Estimates for ideal, clean interfaces

When Fm-3m CrN(100) on Fd-3m ZnCr2O4(100) is calculated with ML-estimated r2SCAN+rVV10, the work of separation W_sep is 1.98 J m-2.

When the I4/mcm Fe₂B(001)/Cmcm TiSi₂(021) interface is calculated with ML-estimated r2SCAN+rVV10, the work of separation W_sep is 3.95 J m-2.

We ran ML-estimated r2SCAN+rVV10 on the P4₂/mnm IrO₂(100)/P4/mmm CuAu(110) interface and found that its work of separation W_sep is 2.07 J m-2.

When the C2/m TaAs₂(201̄)/P6/mmm ThIr₅(101̄0) interface is calculated with ML-estimated r2SCAN+rVV10, the work of separation W_sep is 3.29 J m-2.